MgFe2Cl6 in P42/mnm | ML-hybrid DFT (HSE06) | clamped-ion dielectric permittivity ε(∞) 3.25
cubic CdRh₂O₄ in Fd3̄m, no. 227 | ML-hybrid DFT (HSE06) | clamped-ion dielectric permittivity ε(∞) 5.91
triclinic MoTaF₆ in P1, no. 1 | ML-hybrid DFT (HSE06) | clamped-ion dielectric permittivity ε(∞) 2.54
triclinic Ca₄Ta₂Ge₁₅Se₁₂O₁₂ in P1̄, no. 2 | ML-B3LYP | clamped-ion dielectric permittivity ε(∞) 7.48
tetragonal Ca₂Ag₂ZnO₂Se₂ in I4/mmm, no. 139 | ML-hybrid DFT (HSE06) | clamped-ion dielectric permittivity ε(∞) 6.08
tetragonal Sr₃Sc₂O₅Se in P4/mmm, no. 123 | ML-hybrid DFT (HSE06) | clamped-ion dielectric permittivity ε(∞) 4.13
monoclinic Sn₃TiGe₄O₁₂ in Pm, no. 6 | ML-r2SCANh | clamped-ion dielectric permittivity ε(∞) 4.21
cubic Rb₃SbSe₃ in P2₁3, no. 198 | ML-hybrid DFT (HSE06) | clamped-ion dielectric permittivity ε(∞) 3.89
Ca2PI in R-3m | ML-DFT (r2SCAN) | clamped-ion dielectric permittivity ε(∞) 5.35
monoclinic Na₂Cr₂TiS₆ in C2/m, no. 12 | ML-hybrid DFT (HSE06) | clamped-ion dielectric permittivity ε(∞) 6.99
monoclinic ZnAlSbTe in Cm, no. 8 | ML-DFT (r2SCAN) | high-frequency dielectric constant ε_∞ (r2SCAN) 9.1
orthorhombic CsAg₂VTeS₃ in Ama2, no. 40 | ML-DFT (r2SCAN) | high-frequency dielectric constant ε_∞ (r2SCAN) 5.41
tetragonal Sr₂NiTiO₅ in P4/mmm, no. 123 | ML-HSE06, on the structure from r2SCAN+U | ion-clamped dielectric constant from the HSE06 hybrid functional 4.55
triclinic Ti₂O(PO₄)₂ in P1̄, no. 2 | ML-DFT (r2SCAN) | clamped-ion dielectric permittivity ε(∞) 3.47
tetragonal Rb₂Na₂Sr₂AlS₂F₇ in P4/nmm, no. 129 | ML-hybrid DFT (HSE06) | clamped-ion dielectric permittivity ε(∞) 2.66
tetragonal MgCd₃Te₄ in P4̄m2, no. 115 | ML-r2SCAN+rVV10 and PBEsol+U | clamped-ion dielectric permittivity ε(∞) 7.20
Gd2ZnPdO6 in P21/c | ML-DFT (r2SCAN) | high-frequency dielectric constant ε_∞ (r2SCAN) 6.47
orthorhombic Ga₄AsP₃ in Amm2, no. 38 | ML-hybrid DFT (HSE06) | clamped-ion dielectric permittivity ε(∞) 9.4
orthorhombic Rb₈NaLi₇Gd₁₆S₃₂ in Ima2, no. 46 | ML-hybrid DFT (HSE06) | clamped-ion dielectric permittivity ε(∞) 4.67
orthorhombic UGe₄W₃O₂₀ in Pmn2₁, no. 31 | ML-hybrid DFT (HSE06) | clamped-ion dielectric permittivity ε(∞) 3.91
TePt3O8 in P63 | ML-DFT (r2SCAN) | high-frequency dielectric constant ε_∞ (r2SCAN) 9.0
monoclinic SrTi₂O₂(NbO₄)₂ in P2₁/c, no. 14 | ML-DFT (r2SCAN) | clamped-ion dielectric permittivity ε(∞) 4.93
tetragonal AgZn₂AlO₄ in I4̄2m, no. 121 | ML-DFT (r2SCAN) | high-frequency dielectric constant ε_∞ (r2SCAN) 4.15
Bi2W2O9 in P-1 | ML-r2SCAN and HSE06 | clamped-ion dielectric permittivity ε(∞) 5.16